Approximate values from a learned model (not simulated directly).

With ML-r2SCAN+rVV10, we obtain for triclinic C13H6Se12 (space group P-1) a hole density of states mass of 3.29 m_e.